Machine-learning estimates, not calculations

estimated r2SCAN+rVV10 run on Cmcm AgCuS(001) grown on P-3m1 CaI2(0001) finished: work of separation = 0.2 J/m²
estimated r2SCAN+rVV10 run on interface between K(110) and Ti-terminated 312 MAX-structured Ti3AlC2(0001) (remark: this method has passed no lab check, and failed one on pairs that react) finished: work of separation = 0.9 J/m²
estimated r2SCAN+rVV10 run on Fm-3m Rh(100) grown on R3m NiS(02-21) finished: work of separation = 3.2 J/m²
estimated r2SCAN+rVV10 run on F-43m GaAs(111)B grown on Amm2 La4O4Se3(100) finished: work of separation = 0.7 J/m²
estimated r2SCAN+rVV10 run on Pbcn MgNb2O6(100) grown on P2/c YTaO4(001) finished: work of separation = 1.2 J/m²
estimated r2SCAN+rVV10 run on Imma BaPbO3(121) grown on Pn-3m Cu2O(110) finished: work of separation = 1.6 J/m²
estimated r2SCAN+rVV10 run on Pm-3m YbHg(100) grown on Pm-3n Nb3Sn(100) finished: work of separation = 2.6 J/m²
estimated r2SCAN+rVV10 run on Pm-3m LaPd3(110) grown on I4/mcm CuAl2(211) finished: work of separation = 3.5 J/m²
estimated r2SCAN+rVV10 run on Pm-3m FeNi3(110) grown on Pca2_1 ZrO2(110) (remark: this method failed a lab check: work of separation) finished: work of separation = 2.5 J/m²
estimated r2SCAN+rVV10 run on Fm-3m Ir(111) grown on Pnma YAlO3(001) (remark: this method failed a lab check: work of separation) finished: work of separation = 1.6 J/m²
estimated r2SCAN+rVV10 run on I4/mmm MoSi2(001) grown on R-3m RbNdSe2(10-14) (remark: this method failed a lab check: work of separation) finished: work of separation = 0.9 J/m²
estimated r2SCAN+rVV10 run on Fm-3m Cu(100) grown on Pm-3m YPt3(110) finished: work of separation = 3.7 J/m²